Estimated by a model fitted to DFT

Im-3m Mo(110) on I4/m Zr5Te4(100) | surrogate r2SCAN+rVV10 | W_sep 1.92 J/m2